Estimated by a model fitted to DFT

zinc-blende InP, S_int, q = +2 | surrogate HSE06 | diffusion barrier: 1.31 eV
CdTe in F-43m, vacancy-mediated N diffusion, zinc-blende, on Te's site, paired with a vacancy of Te, charge -1 | surrogate r2SCAN | migration barrier: 1.82 eV
ZrO2 in P42/nmc, vanadium migration by the interstitial mechanism, tetragonal, charge +2 | ML-estimated HSE | migration barrier: 2.31 eV
cubic BN, -1 state of Br_N + V_N complex | surrogate HSE06 | migration energy: 7.55 eV
HfO2 in P21/c, migration of interstitial N, monoclinic, charge -3 | surrogate r2SCAN | hopping barrier for long-range diffusion: 2.34 eV
NiSi in Pnma, Te_Ni–V_Ni complex, orthorhombic | estimated r2SCAN | kinetic barrier to long-range diffusion: 2.47 eV
SnO2, Fe interstitial in the +1 charge state, rutile | estimated HSE06 | migration energy: 0.34 eV
germanium, Ti interstitial in the 0 charge state | ML-predicted HSE06 | migration barrier: 1.22 eV
ZnS, F interstitial, q = -1, zinc-blende | ML-r2SCAN | long-range migration barrier: 1.2 eV
SiC, N_int in the -1 charge state, 3C | estimated HSE06 | migration enthalpy: 2.4 eV
AlAs in F-43m, interstitial Au atoms in the +1 charge state, zinc-blende | ML-estimated r2SCAN | migration barrier: 0.44 eV
CaF2 in Fm-3m, Pt migration by the interstitial mechanism, fluorite-type, charge 0 | surrogate r2SCAN | migration barrier: 1.06 eV
Si2N2O in Cmc21, mobile interstitial Mn in charge state +3, orthorhombic | ML-predicted r2SCAN | migration energy: 0.6 eV
ZnSe in F-43m, Ti interstitial in the +4 charge state, zinc-blende | surrogate HSE06 | migration barrier: 1.8 eV
YF3 in Pnma, migration of interstitial Sr, orthorhombic, charge +2 | surrogate r2SCAN | kinetic barrier to long-range diffusion: 1.64 eV
Al2O3 in C2/m, interstitial Ag diffusion, θ-phase, charge 0 | surrogate r2SCAN | migration enthalpy: 0.18 eV
diamond, Ti in interstitial configuration with charge +2 | ML-r2SCAN | diffusion barrier: 1.83 eV
Si in Fd-3m, Re_i with charge +2, diamond-cubic | ML-estimated r2SCAN | energy barrier for diffusion (excluding formation): 1.57 eV
MgO in Fm-3m, Fe_i with charge +1, rock-salt | estimated r2SCAN | migration enthalpy: 0.27 eV
Y2O3 in Ia-3, interstitial Cl diffusion, bixbyite, charge -1 | ML-predicted r2SCAN | migration enthalpy: 1.62 eV
GaSb in F-43m, migration of interstitial Au, zinc-blende, charge +1 | ML-predicted r2SCAN | activation energy for migration: 0.35 eV
Cu2O in Pn-3m, Ag migration by the interstitial mechanism, cuprite, charge +1 | ML-predicted HSE06 | long-range migration barrier: 0.26 eV
quartz-type GeO2, interstitial N atom with charge +1 | ML-predicted r2SCAN | hopping barrier for long-range diffusion: 1.44 eV
rhombohedral YOF, interstitial Be atoms with charge +2 | ML-r2SCAN | migration barrier: 1.11 eV